Values estimated by a neural network for real and hypothetical materials (not first-principles results).

| Crystal | Symmetry | Theory | Result |
|---|---|---|---|
| Ba3Te2O7 (010) | C2/c | ML-DFT-r2SCAN | surface energy 0.33 J m⁻² |
| NaBi4B3Se3S8 | C2 | ML-r2SCAN+rVV10 | effective mass of holes 1.31 m₀ |